Machine-learning estimates, not calculations

Crystal; Space group; System; Theory; Result
molybdenite (MoS2); P63/mmc; Cl_S-Si_Mo pair; ML-predicted HSE06; Fermi-level-dependent binding energy at the conduction band's bottom 0.88 eV
CuAu-I ordered InGaAs2; -; single Cr interstitial with a vacancy left by a missing As atom as its nearest neighbour, an ordered alloy; ML-predicted HSE06; binding energy for all-neutral constituents 0.73 eV
bulk 2H-WSe2; -; Te replacing a Se atom next to an extra, interstitial Li atom; surrogate HSE06; binding energy (positive if they attract) (Fermi level at the conduction band's bottom) -0.05 eV
3C-SiC; F-43m; substitutional Be on the Si sublattice next to an extra, interstitial Li atom; ML-estimated HSE06; binding energy when E_F lies at the conduction band's bottom 1.85 eV
alpha-Al2O3; R-3c; Li at an interstitial site directly beside one F atom in place of a host O atom; ML-estimated HSE06; binding energy evaluated at the conduction band's bottom 1.27 eV
Hf0.5Zr0.5O2 in hafnia's polar orthorhombic form, with Hf and Zr in alternate (001) planes; -; Be in place of one Zr atom paired with W in place of one Hf atom; estimated HSE06; binding energy (positive if they attract) (Be_Zr(-2) + W_Hf(0) → Be_Zr–W_Hf(-2)) 0.21 eV
tetragonal SrTiO3; I4/mcm; one F atom in place of a host O atom with substitutional F on the O site as its nearest neighbour; estimated HSE06; binding energy when E_F lies at mid-gap -0.15 eV
wurtzite GaN; P63mc; complex of a S_N substitution and a Mn_i interstitial; ML-predicted HSE06; neutral binding energy -0.11 eV
beta-Ga2O3; C2/m; 1NN complex of one Fe atom in an interstitial position with Ti substituting for Ga; surrogate HSE06; pair binding energy at total charge +1 0.09 eV
zinc-blende CdTe; -; nearest-neighbour configuration of a vacancy left by a missing Te atom and the Mn-on-Cd substitution; ML-predicted HSE06; binding energy (positive if they attract) (between neutral defects) 0.46 eV
crystalline InGaZnO4, with Ga and Zn ordered in rows; -; nearest-neighbor pair of O in place of one Zn atom and Lu on the Ga site; ML-HSE06; stabilization energy of the pair in Lu_Ga(0) + O_Zn(-1) → Lu_Ga–O_Zn(-1) 0.89 eV
monoclinic HfO2; -; complex of Be on the Hf site and substitutional Mg on the Hf sublattice; ML-estimated HSE06; energy gain upon Be_Hf(-1) + Mg_Hf(0) → Be_Hf–Mg_Hf(-1) 1.45 eV
rutile TiO2; P42/mnm; Sn on the Ti sublattice and As occupying one Ti site side by side; estimated HSE06; binding energy in the neutral charge state -0.03 eV
monoclinic ZrO2; -; P_Zr-Zr_i complex; ML-estimated HSE06; fixed-charge binding energy for P_Zr(-1) + Zr_i(+2) → P_Zr–Zr_i(+1) 2.92 eV
zinc-blende ZnS; -; Ga on Zn's site next to Si on Zn's site; surrogate HSE06; energy gain upon Ga_Zn(+1) + Si_Zn(+2) → Ga_Zn–Si_Zn(+3) -0.71 eV
bixbyite In2O3; -; one As atom in place of a host O atom next to substitutional Ga on the In site; surrogate HSE06; charge-neutral pair binding energy 0.77 eV